Machine-learning estimates:

With ML-r²SCAN with HSE06 band edges, we obtain for a LaB6/BP (001) stack (remark: this method failed a lab check) a φBn of 1.02 eV.
Calculations on a CaSi/β-Ga2O3 (100) stack with ML-r²SCAN with HSE06 band edges (remark: this method failed a lab check) yield a φBn of -0.06 eV.
Calculations on a LaH2/4H-SiC (000-1) stack with ML-r²SCAN with HSE06 band edges (remark: this method failed a lab check) yield a φBn of 2.16 eV.
Calculations on a VB/CdSe (0001) stack with ML-r²SCAN with HSE06 band edges (remark: this method failed a lab check) yield a φBn of -0.50 eV.
Calculations on a ScRh/Si (110) stack with ML-r²SCAN with HSE06 band edges (remark: this method failed a lab check) yield a φBn of 0.36 eV.
With ML-r²SCAN with HSE06 band edges, we obtain for a Re3B/O-terminated diamond (001) stack (remark: this method failed a lab check) a φBn of 3.15 eV.
With ML-r²SCAN with HSE06 band edges, we obtain for a ScIr2/Si (111) stack, with segregated P (remark: this method failed a lab check) a φBn of 0.49 eV.
Calculations on an YPd3/4H-SiC (000-1) stack with ML-r²SCAN with HSE06 band edges (remark: this method failed a lab check) yield a φBn of 1.48 eV.
With ML-r²SCAN with HSE06 band edges, we obtain for an AuAl2/BP (001) stack (remark: this method failed a lab check) a φBn of 1.18 eV.
Calculations on an YSi/AlN (10-10) stack with ML-r²SCAN with HSE06 band edges (remark: this method failed a lab check) yield a φBn of 2.44 eV.
With ML-r²SCAN with HSE06 band edges, we obtain for a Cr3Ge/CdSe (000-1) stack (remark: this method failed a lab check) a φBn of 0.12 eV.
With ML-r²SCAN with HSE06 band edges, we obtain for a ScNi2Ga/GaSb (110) stack (remark: this method failed a lab check) a φBn of 0.12 eV.
Calculations on a PtTe2/4H-SiC (000-1) stack with ML-r²SCAN with HSE06 band edges (remark: this method failed a lab check) yield a φBn of 1.58 eV.
With ML-r²SCAN with HSE06 band edges, we obtain for Co2Si on Si(110), with segregated Se (remark: this method failed a lab check) a φBn of 0.33 eV.
With ML-r²SCAN with HSE06 band edges, we obtain for TiAl2 on diamond(110) (remark: this method failed a lab check) a φBn of 4.34 eV.
Calculations on ZrNi on GaN(0001) with ML-r²SCAN with HSE06 band edges (remark: this method failed a lab check) yield a φBn of 0.68 eV.
With ML-r²SCAN with HSE06 band edges, we obtain for a TaCr2/β-Ga2O3 (-201) stack (remark: this method failed a lab check) a φBn of -0.08 eV.
Calculations on MgPd on H-terminated diamond(111) with ML-r²SCAN with HSE06 band edges (remark: this method failed a lab check) yield a φBn of 4.47 eV.
Calculations on a Ti2Pd/GaAs (001) stack with ML-r²SCAN with HSE06 band edges (remark: this method failed a lab check) yield a φBn of 0.51 eV.
Calculations on a FeB4/InP (001) stack with ML-r²SCAN with HSE06 band edges (remark: this method failed a lab check) yield a φBn of 0.30 eV.
Calculations on AuSb2 on AlN(0001) with ML-r²SCAN with HSE06 band edges (remark: this method failed a lab check) yield a φBn of 2.11 eV.
Calculations on a CrPt3/α-Ga2O3 (0001) stack with ML-r²SCAN with HSE06 band edges (remark: this method failed a lab check) yield a φBn of 1.31 eV.
Calculations on Zr3Au on AlGaAs2(110) with ML-r²SCAN with HSE06 band edges (remark: this method failed a lab check) yield a φBn of 0.70 eV.
With ML-r²SCAN with HSE06 band edges, we obtain for a PtIn2/AlGaSb2 (110) stack (remark: this method failed a lab check) a φBn of 0.50 eV.
With ML-r²SCAN with HSE06 band edges, we obtain for a PtSb/GaSb (001) stack (remark: this method failed a lab check) a φBn of 0.41 eV.
With ML-r²SCAN with HSE06 band edges, we obtain for a TiRu/GaN (10-10) stack (remark: this method failed a lab check) a φBn of 0.64 eV.
Calculations on RuGa on F-terminated diamond(111) with ML-r²SCAN with HSE06 band edges (remark: this method failed a lab check) yield a φBn of 0.93 eV.
Calculations on a Sc3RuC4/O-terminated diamond (001) stack with ML-r²SCAN with HSE06 band edges (remark: this method failed a lab check) yield a φBn of 3.73 eV.
Calculations on an Ag3In/Si (001) stack, with segregated Sb with ML-r²SCAN with HSE06 band edges (remark: this method failed a lab check) yield a φBn of 0.46 eV.
With ML-r²SCAN with HSE06 band edges, we obtain for a Zr/SiGe (110) stack (remark: this method failed a lab check) a φBn of 0.60 eV.
Calculations on a Ti3Rh5/Si (001) stack, with segregated P with ML-r²SCAN with HSE06 band edges (remark: this method failed a lab check) yield a φBn of 0.52 eV.
With ML-r²SCAN with HSE06 band edges, we obtain for a Nb3In/Si (001) stack, with segregated Ga (remark: this method failed a lab check) a φBn of 0.40 eV.